Cr9Cd6Te2S17 (space group P-1), (001) surface | ML-r²SCAN+rVV10 | ionization energy 4.96 eV
1L-phosphorene contacted by Re(10-10) | ML-r²SCAN+rVV10 with HSE06 band edges (remark: this method failed a lab check) | electron barrier 0.70 eV